These notes report only estimates from a machine-learned model of what the named methods would give, not calculations or measurements. Some random noise has been added.

The estimated r2SCAN dopant segregation energy (best interface site relative to the semiconductor interior, negative if the interface is preferred) for the O interstitial at the interface between YGe and Si(111) (remark: an idealized interface) is -2.7 eV.
Density functional theory with estimated HSE06 puts the pair dissociation energy (energy needed to split the neutral pair into isolated neutral defects) for a pair of adjacent defects in SiGe, ordered as zinc blende (the real alloy is random) comprising one Re atom in place of a host Si atom and the Zn-on-Ge substitution at 0.3 eV.
When one Fe atom in an interstitial position and an extra W atom between lattice sites side by side in C is treated with estimated HSE06, the neutral-pair binding energy (positive when the pair is more stable than its separate neutral parts) is about 4.35 eV.
The estimated r2SCAN prediction for the interface segregation energy of an extra S atom between lattice sites at the ZrSi/Si(110) interface (remark: an idealized interface) is about -0.9 eV.
With exchange and correlation described by estimated r2SCAN+rVV10, the film-substrate work of separation (including relaxation, with the impurity remaining on the surface where it is more stable) for the interface between Rh(111) and lithium niobate-type LiNbO3(11-20) containing 8.2 atoms/nm² of Mg (remark: this method failed a lab check: a work of adhesion's change between two substrates) is 1.7 J/m2.
If you need the energy of segregation (dopant at the optimal interface site minus dopant in the semiconductor) for one W atom in an interstitial position at the boundary between SiGe(001) and a film of VPt3 (remark: an idealized interface), estimated r2SCAN gives -2.9 eV.
